Crystal  Space group  Functional  Remark  Result
amorphous Co62Al11Ge9P18  -  ML-r²SCAN  a learned potential made the glass; the modulus is about 15% above a fully relaxed glass's  E-modulus 162 GPa
FrTlS  C2/m  ML-r2SCAN+rVV10  -  hole effective mass mp* 1.4 m₀